These calculated values have been blurred a little, so none is exact

{"compound": "2H-WSe2", "space_group": "P63/mmc", "system": "P on Se's site next to a vacancy of W", "method": "approximate HSE", "remark": "P_Se–v_W can rearrange into a lower defect", "double acceptor level (−1/−2) above E_v [eV]": 0.74}
{"compound": "monoclinic ZrO2", "space_group": "P21/c", "system": "N on O's site next to interstitial H", "method": "approximate HSE", "remark": "N_O–H_i(+6) may not be converged; N_O–H_i(+5) may not be converged", "transition level (+6/+5) above E_v [eV]": 0.74}
{"compound": "α-Al2O3", "space_group": "R-3c", "system": "nearest-neighbor F_O–Mg_Al pair", "method": "approximate HSE", "transition level (0/−2) above E_v [eV]": 7.36}
{"compound": "InGaZnO4", "space_group": "P2/m", "system": "nearest-neighbor Li_Zn–V_In pair, ordered alloy phase", "method": "approximate HSE", "remark": "Li_Zn–v_In(0) can rearrange into a lower defect; the host may rearrange around Li_Zn–v_In(0); the host may rearrange around Li_Zn–v_In(-1); Li_Zn–v_In can rearrange into a lower defect", "acceptor level (0/−1) above E_v [eV]": 0.87}